Estimates, from a fitted model

Columns: ML-estimated bulk modulus [GPa]; ML-estimated melting point T_m [K]
Eu-Na compound Eu₆Na₂₃, 7.9 485
holmium mercury selenide Ho₂HgSe₄, 63 1609
Mg0.0049Fe0.95Co0.0001Pd0.045CO3 (space group R-3c), 120 1202
K₀.₆₄Na₁.₃₆MgC₂O₆, 61 1050
K₃CrB₃C₃O₄ (space group P2/c), 37 1154
lithium potassium fluoride Li₀.₉₅K₀.₀₅F, 64 1038
gadolinium boride GdB₃, 150 2845
In2AsSe3, 31 1057
Mg₃Sb₀.₉₉₅Bi₀.₉₉₅Te₀.₀₀₇₅Se₀.₀₀₂₅, 43 1143
Cs₂Mg(CO₃)₂, 40 959
Cr₂Te₄Cd (space group Fd-3m), 59 1290
CeAlS2O, 90 1757
europium nickel palladium boride EuNi₀.₁₈Pd₂.₈₂B₀.₄₈, 130 1476
CrTeBr, 20 1090
Gd₁.₈Ho₀.₂SrAl₂O₇, 180 2088
magnesium nitride MgN, 110 1601
Sr(HO)2, 32 1016
rubidium cobalt chloride Rb₄CoCl₆, 18 780
rubidium bismuth fluoride RbBiF₄, 37 904
AsHRu, 140 1109
La3PI6O22, 52 1058
Si₃Ga, 80 915
NaGaGe₃O₈, 76 1428
rubidium antimonide RbSb₃, 14 697